Machine-learning estimates, not calculations

{"formula": "monoclinic ZrO2", "case": "Ti on Zr's site next to interstitial N", "xc": "estimated HSE06", "fixed-charge binding energy for Ti_Zr(0) + N_i(-2) → Ti_Zr–N_i(-2) [eV]": 0.42}
{"formula": "alpha-quartz SiO2", "sg": "P3221", "case": "extra Li atom between lattice sites immediately neighbouring F at a site normally held by O", "xc": "estimated HSE06", "remark": "shallow levels aren't counted", "transition level for 0/-2 relative to the VBM [eV]": 7.66}
{"formula": "wurtzite GaN", "case": "single Hf atom replacing Ga immediately neighbouring a single Y atom replacing Ga", "xc": "ML-HSE06", "complex binding energy for total charge +1 [eV]": 0.07}
{"formula": "monoclinic HfO2", "sg": "P21/c", "case": "1NN complex of a single Y atom replacing Hf with Re occupying one Hf site", "xc": "estimated HSE06", "remark": "shallow levels aren't counted", "ε(-2/-3) − E_V [eV]": 5.37}
{"formula": "SiC", "sg": "P63mc", "case": "S_C with a neighbouring V_C in charge state +2, 4H", "xc": "ML-r2SCAN", "migration barrier [eV]": 4.56}
{"formula": "alpha-Al2O3", "sg": "R-3c", "case": "nearest-neighbour pair of a single Na interstitial and a single La atom replacing Al", "xc": "ML-HSE06", "complex binding energy for total charge +1 [eV]": 0.23}
{"formula": "β-Ga2O3", "case": "Sr_Ga-Te_O pair", "xc": "ML-estimated HSE06", "remark": "shallow levels aren't counted", "+3/+1 ionization level above the VBM [eV]": 1.35}
{"formula": "rutile GeO2", "case": "complex of substitutional P on the Ge sublattice and substitutional Sb on the Ge sublattice", "xc": "surrogate HSE06", "binding energy of the neutral pair [eV]": 0.87}
{"formula": "zinc-blende GaAs", "sg": "F-43m", "case": "Mg substituting for Ga next to Sr substituting for Ga", "xc": "surrogate HSE06", "binding energy with the Fermi level at mid-gap [eV]": -0.26}
{"formula": "germanium", "case": "C on Ge's site next to Sb on Ge's site", "xc": "ML-HSE06", "binding energy for all-neutral constituents [eV]": 0.06}
{"formula": "rutile TiO2", "case": "Zn at a site normally held by Ti directly beside one Cu atom in place of a host Ti atom", "xc": "surrogate HSE06", "remark": "shallow levels aren't counted", "distance of the -3/-4 level below the conduction band [eV]": 1.95}
{"formula": "2H-WSe2", "case": "Mo on W's site next to Ti on W's site", "xc": "ML-predicted HSE06", "fixed-charge binding energy for Mo_W(0) + Ti_W(-1) → Mo_W–Ti_W(-1) [eV]": -0.13}